Estimated by a model fitted to DFT

Calculations on a tetragonal Ta<sub>2</sub>Ni(110)/rhombohedral Zr<sub>3</sub>O(0001) junction with ML-estimated r2SCAN+rVV10 yield an interface separation energy of 4.55 J/m^2.
With ML-estimated r2SCAN+rVV10, we obtain for I-43d Cu15Si4(110) on Im-3 IrSb3(110) (remark: this method failed a lab check: work of separation) an interface separation energy of 2.48 J/m^2.
Calculations on a hexagonal Y<sub>5</sub>Ge<sub>3</sub>(10-10)/tetragonal Sn(110) junction with ML-estimated r2SCAN+rVV10 yield an interface separation energy of 2.16 J/m^2.
Calculations on a tetragonal In(101)/cubic BaNbO<sub>3</sub>(100) junction with ML-estimated r2SCAN+rVV10 yield an interface separation energy of 1.07 J/m^2.
Calculations on a cubic LiAlGe(110)/tetragonal Cu<sub>2</sub>CdGeTe<sub>4</sub>(110) junction with ML-estimated r2SCAN+rVV10 yield an interface separation energy of 0.91 J/m^2.
Calculations on Rh(001) on a NaF(110) (rock salt type) substrate with ML-estimated r2SCAN+rVV10 (remark: this method failed a lab check: a work of adhesion's change between two substrates) yield a work of interfacial separation per unit area of 0.74 J/m^2.
With ML-estimated r2SCAN+rVV10, we obtain for Pbcn Mo2C(101) on I41/amd ThSiO4(100) (remark: this method failed a lab check: work of separation) an interface separation energy of 1.72 J/m^2.
Calculations on Hf(0001) on BeAl2O4(100) (olivine structure) with ML-estimated r2SCAN+rVV10 (remark: this method failed a lab check: a work of adhesion's change between two substrates) yield a work of interfacial separation per unit area of 2.17 J/m^2.
Calculations on a cubic Nb<sub>3</sub>Te(111)/trigonal SrMg<sub>2</sub>As<sub>2</sub>(0001) junction with ML-estimated r2SCAN+rVV10 (remark: this method failed a lab check: work of separation) yield an interface separation energy of 2.26 J/m^2.
With ML-estimated r2SCAN+rVV10, we obtain for an orthorhombic IrGe(011)/tetragonal Mo<sub>5</sub>Si<sub>3</sub>(101) junction an interface separation energy of 3.43 J/m^2.
Calculations on a cubic Ir<sub>2</sub>P(100)/tetragonal Ta<sub>2</sub>B(001) junction with ML-estimated r2SCAN+rVV10 yield an interface separation energy of 7.14 J/m^2.
With ML-estimated r2SCAN+rVV10, we obtain for a hexagonal Zr<sub>5</sub>Si<sub>3</sub>(0001)/trigonal MgI<sub>2</sub>(0001) junction (remark: this method failed a lab check: work of separation) an interface separation energy of 0.52 J/m^2.
With ML-estimated r2SCAN+rVV10, we obtain for a cubic YPd<sub>3</sub>(111)/monoclinic MnPS<sub>3</sub>(001) junction (remark: this method failed a lab check: work of separation) an interface separation energy of 1.37 J/m^2.
Calculations on P6/mmm ThIr5(0001) on Fm-3m InTe(111) with ML-estimated r2SCAN+rVV10 yield an interface separation energy of 2.51 J/m^2.
Calculations on a cubic Fe(100)/cubic KF(100) junction with ML-estimated r2SCAN+rVV10 (remark: this method failed a lab check: work of separation) yield an interface separation energy of 0.07 J/m^2.
Calculations on a tetragonal Mo<sub>5</sub>Ge<sub>3</sub>(101)/hexagonal Nb<sub>2</sub>GaC(0001) junction with ML-estimated r2SCAN+rVV10 yield an interface separation energy of 4.45 J/m^2.
Calculations on Pa-3 PtAs2(100) on Fd-3m MgRh2O4(100) with ML-estimated r2SCAN+rVV10 yield an interface separation energy of 2.18 J/m^2.
With ML-estimated r2SCAN+rVV10, we obtain for an orthorhombic Ti<sub>9</sub>Se<sub>2</sub>(010)/hexagonal Co(10-11) junction an interface separation energy of 3.29 J/m^2.
Calculations on Pm-3n W(110) on P-31m Ta2N(10-10) with ML-estimated r2SCAN+rVV10 yield an interface separation energy of 4.65 J/m^2.
With ML-estimated r2SCAN+rVV10, we obtain for Ca(111) on a GeO<sub>2</sub>(110) (rutile structure) substrate (remark: this method failed a lab check: a work of adhesion's change between two substrates) a work of interfacial separation per unit area of 2.68 J/m^2.
With ML-estimated r2SCAN+rVV10, we obtain for a cubic TmTl(111)/orthorhombic Pd<sub>3</sub>S(001) junction an interface separation energy of 3.51 J/m^2.
With ML-estimated r2SCAN+rVV10, we obtain for a cubic SrPd<sub>2</sub>(111)/orthorhombic GdScO<sub>3</sub>(110) junction (remark: this method failed a lab check: work of separation) an interface separation energy of 1.64 J/m^2.
Calculations on P21/m Ta2Se3(10-1) on Pm-3m MgAg(110) with ML-estimated r2SCAN+rVV10 yield an interface separation energy of 0.83 J/m^2.
Calculations on Co(0001) on a B-ended TaB<sub>2</sub>(0001) (aluminium diboride type) substrate with ML-estimated r2SCAN+rVV10 (remark: this method has passed no lab check, and failed one on pairs that react) yield a work of interfacial separation per unit area of 4.39 J/m^2.